Estimates, from a fitted model

ML-estimated lattice constant [nm]:
CsRb2ScAs2O8 (P-3m1) is 0.5625
Bi2Nd (P4/nmm, no. 129) is 0.4642
BaNiSb (F-43m, no. 216) is 0.4756
Zr2Al0.45P0.55C (P63/mmc, no. 194) is 0.3325
CsSn0.11Ge0.89Br3 (R3m, no. 160) is 0.817
W0.97Mo0.03S2 (P-6m2, no. 187) is 0.3108
Gd3Ni29Si4B10 (P4/nmm) is 1.064
CoGaNd3Te7 (P63, no. 173) is 1.068
Nb2O9Sr3Zn (P-3m1, no. 164) is 0.5350
Ho2In8Se (P4/mmm, no. 123) is 0.4714
Dy0.02Gd0.98Os4P12 (Im-3, no. 204) is 0.804
Co0.92Al0.08F3 (R-3c, no. 167) is 0.5116
Ba2FInO3 (I4mm, no. 107) is 0.4232
Ca2.71Dy1.29Bi3 (I-43d, no. 220) is 0.818
Er1.84In0.16H2C (P-3m1, no. 164) is 0.4471
TbCu4Co (P6/mmm) is 0.5156
NiO4Zr2 (P41212) is 0.786
Co0.6Fe0.4NiGe (P63/mmc, no. 194) is 0.3993
Sc6FeSm2 (P-62m) is 0.957
Tl2GeF6 (P321) is 0.804
PrSnO3Cl (P-62c) is 0.733
Li2NaP (Fm-3m) is 0.5791
AlBr10Ce6 (P41, no. 76) is 1.075
HfSi3Y4 (P4/mmm, no. 123) is 0.5766